{"compound": "Y2Sn3Te13", "space_group": "Cmce, no. 64", "method": "ML-r²SCAN+rVV10", "unscreened plasma frequency [eV]": 3.07}